# Approximate values from a learned model for materials that may not exist (not simulated directly)

Within ML-r2SCAN+U, the (130) surface plane of orthorhombic barium bismuth titanate [Cmc21, No. 36] is found to have an E_surf of 0.90 J m⁻². Within ML-r²SCAN, the (331) surface of Ti2MnCu [Fm-3m] is found to have an E_surf of 2.09 J m⁻².